Ge/Ge0.875Fe0.125 heterojunction on In0.45Ga0.55As(110) | ML-HSE06 + spin-orbit coupling (remark: this method failed a lab check) | conduction band offset (Ge0.875Fe0.125 relative to Ge): 0.00 eV
Co2ZnAl3 in I-43m | ML-r²SCAN | shear modulus G: 84 GPa
Ge3Se2(001) surface in #11 | an ML model of the study of adsorption in HSE06+D4 (starting from r2SCAN's structures) | energy of adsorption of NH3 from the D4-corrected HSE06 hybrid functional: -0.57 eV
amorphous germanium-arsenic-tellurium (6 at.% Ge, 10 at.% As and 84 at.% Te) | ML-r2SCAN+rVV10 (remark: a learned potential made the glass) | energy of formation: 0.12 eV/atom
Ba2O3Zn in #62, Zn antisite on the Ba site (Zn(Ba)) | ML-r2SCAN with HSE06 band edges (remark: further charges may be stable) | ε(0/+1) − E_v: 0.67 eV
I41/amd Sn(100) grown on P-62m Pt2Ge(10-10), lattice match 3 | ML-r2SCAN+rVV10 (remark: this method failed a lab check) | work of separation W_sep: 2.21 J/m2
O10Sr4Zr3(10-11) surface in #143 | ML-r²SCAN | specific surface energy: 1.16 J/m2
amorphous germanium-tellurium-selenium (19 at.% Ge, 55 at.% Te and 26 at.% Se) | ML-r2SCAN+rVV10 (remark: a learned potential made the glass) | density: 5.08 g cm⁻³
O7Zr3(011) surface in #2 | ML-r²SCAN | specific surface energy: 0.96 J/m2
Na3NpS6Sc2(10-1) surface in #12 | an ML model of the study of adsorption in HSE06 (starting from r2SCAN+D4's structures) | energy of adsorption of CO from the Heyd–Scuseria–Ernzerhof (HSE06) functional: -0.52 eV
Fe2Ge in Cmcm | ML-r2SCAN, quasi-harmonic to first order | mean linear thermal expansion coefficient at room temperature from r2SCAN: 15.6 ×10⁻⁶ K⁻¹
CsO6PaTe(103) surface in #74 | ML-r2SCAN+rVV10 | E_vac − E_VBM: 5.18 eV
BBr8Ta in #63 | ML-r2SCAN+rVV10 | CBM effective mass: 4.1 mₑ
BaF2O4 in #139 | ML-r²SCAN | estimated bandgap: 1.01 eV
AgLa3PbS7 in #173 | ML-r2SCAN+rVV10 | valence-band hole effective mass: 1.56 mₑ
SnVTc in Imma, (101) surface | ML-r²SCAN | electron work function: 4.44 eV
C14H13BrO4 in P-1, (010) surface, from the bulk band edges | ML-r²SCAN | E_vac − E_VBM: 5.49 eV
GeSeTe in #33 | ML-r2SCAN+rVV10 | shear modulus G: 11.6 GPa
FeSbZr(001) surface in #62 | ML-r²SCAN | electron work function: 3.94 eV
BeGeNa2Se4 in #82, Ge antisite on the Se site (Ge(Se)) | ML-HSE (remark: further charges may be stable) | ε(0/+1) − E_v: 1.17 eV
amorphous germanium-selenium-sulfur (12 at.% Ge, 63 at.% Se and 25 at.% S) | ML-r2SCAN+rVV10 (remark: a learned potential made the glass) | energy of formation: -0.03 eV/atom
BeO4SiZn(110) surface in #55, from the bulk band edges | ML-r²SCAN | E_vac − E_VBM: 8.12 eV
InPd4Si6 in I-42m | ML-r²SCAN | unscreened plasma frequency: 3.82 eV
monolayer BiOCl on PdBi2 | ML-r2SCAN+rVV10 with HSE06 band edges (remark: this method failed a lab check) | barrier height Φ_Bn: -0.34 eV
SiGe (Ge fraction 0.84375)/In0.4375Al0.125Ga0.4375P heterojunction on GaAs(110) | ML-HSE06 + spin-orbit coupling (remark: this method failed a lab check) | conduction band offset (In0.4375Al0.125Ga0.4375P relative to Si0.15625Ge0.84375): 0.33 eV
Li2SiO3 in Cmc21, (100) surface, from the bulk band edges | ML-r²SCAN | E_vac − E_VBM: 6.31 eV
Mo2NaNdO8 in #2 | ML-r²SCAN (remark: without LO-TO splitting) | ω_max(Γ): 950 cm^-1
Co2F11FrPb2 in #44 | ML-r2SCAN+U | CBM effective mass: 34 mₑ
YGeNbO6 in Pnn2, interstitial O | ML-HSE (remark: further charges may be stable) | ε(−1/0) − E_v: 2.70 eV
LaO4S in #61 | ML-r2SCAN+rVV10 | bulk modulus: 88 GPa
Ac2Lu2O7Sr in #4 | ML-r2SCAN, without spin-orbit coupling, averaged at 300 K, over all directions | mean hole effective mass m_h*: 2.45 mₑ
amorphous antimony-tellurium-selenium (23 at.% Sb, 22 at.% Te and 55 at.% Se) | ML-r2SCAN+rVV10 (remark: a learned potential made the glass) | energy of formation: -0.05 eV/atom